# Predictions of a model fitted to DFT for possibly hypothetical materials (not first-principles results)

Within ML-r2SCAN+rVV10, K5AgBi2 (space group R-3m) is found to have a cohesion energy of 2.03 eV atom⁻¹. YbSmZnO4 (space group P-1) was studied in ML-DFT-r2SCAN, where its cohesion energy equals 5.78 eV atom⁻¹. Rh6RuTc (space group P4/mmm, no. 123) was studied in ML-DFT-r2SCAN, where its cohesion energy equals 5.71 eV atom⁻¹. YRh2B2 (space group Fddd) was studied in ML-DFT-r2SCAN, where its cohesion energy equals 6.28 eV atom⁻¹. F10Nb3O10Ta2Tl5 (space group I4/m, no. 87) was studied in ML-DFT-r2SCAN, where its cohesion energy equals 5.57 eV atom⁻¹. LaCrAl11 (space group C2/m) was studied in ML-DFT-r2SCAN, where its cohesion energy equals 3.79 eV atom⁻¹. AgGa9Sb11Sc31 (space group P4/nmm, no. 129) was studied in ML-DFT-r2SCAN, where its cohesion energy equals 4.29 eV atom⁻¹. Within ML-DFT-r2SCAN, AsGePu (space group Pnma, no. 62) is found to have a cohesion energy of 4.16 eV atom⁻¹. CuHfMnV (space group Pmna, no. 53) was studied in ML-DFT-r2SCAN, where its cohesion energy equals 4.57 eV atom⁻¹. Within ML-r2SCAN+rVV10, SrTe3Ti3 (space group P6_3/m, no. 176) is found to have a cohesion energy of 4.44 eV atom⁻¹. N2PtZr4 (space group Cmcm, no. 63) was studied in ML-r2SCAN+rVV10, where its cohesion energy equals 7.14 eV atom⁻¹. Ag4Bi4Ga3In (space group I2_12_12_1, no. 24) was studied in ML-r2SCAN+rVV10, where its cohesion energy equals 2.78 eV atom⁻¹.